# Values estimated by a neural network for possibly hypothetical materials

When Ni and Ge on each other's sites in NiLaGe (I41md) (charge: 0) is calculated with ML-r2SCAN, the defect formation energy E_form of a closely spaced antisite pair is 0.80 eV. When Zn and Sc on each other's sites in Ga5Zn2Sc5 (Immm) (charge: 0) is calculated with ML-r2SCAN, the defect formation energy E_form of a closely spaced antisite pair is 1.50 eV.